Machine-learning estimates for possibly hypothetical materials (not simulated directly)

compound & method & work of separation without relaxation [J/m^2] \\
\hline
CuZn(110)/BiOCl monolayer junction & ML-r²SCAN+rVV10 & 0.29 \\
monolayer α-In2Se3 (tetrahedral In down) on Mg(0001) & ML-r²SCAN+rVV10 & 1.00 \\
NiAl(110)/PtTe$_2$ monolayer junction & ML-r²SCAN+rVV10 & 1.08 \\
Mo(111)/TiS$_3$ monolayer junction & ML-r²SCAN+rVV10 & 5.39 \\